Estimates, from a fitted model

ML-estimated band gap E_g [eV]
KSbW2O8 is 3.6
Sr1.6Ca0.4CdSeO6 is 3.9
potassium calcium fluoride is 10.9
Sn0.997S0.5Se0.5 is 1.0
MgKO is 1.7
Cr2Ge2Te2Se3 is 0.49
CaGe2P1.2Sb0.8 is 0.70
GaAs0.4N0.6 is 1.4
Ba2ZnAs6O18 is 4.3
SrGd2O6 is 4.5
Sr2ErNbO6 is 3.9
BiLiNaK2Br7 is 2.8
Rb2Si2Hg3S8 is 2.9
Eu0.4003Sr7.6067Ge2.043Bi7.949Se24 is 0.8
LiSrCl3 is 7.9
Na0.9Li0.1BiO3 is 2.6
Cs4Bi9Te17Cu3 is 0.30
Sr2Zn0.55Ni0.45TeO6 is 3.8
NiO13Se6 [R-3] is 3.5
MgSn4N6 is 1.9
Ba0.86Sr0.14O is 4.1
ordered Rb0.5Li0.5GaSe2 is 2.8
K3SmP2O8 is 7.2
CdS0.81Te0.19 is 1.9